# Predictions of a model fitted to DFT for materials that may not exist

crystal; space group; functional; result
Rh₈Te₉; R3̄m, rhombohedral; ML-HSE06 hybrid DFT; predicted band gap 0.00 eV
FeGa₃Li₃; R3, rhombohedral; ML-r2SCAN meta-GGA; shear modulus 37.4 GPa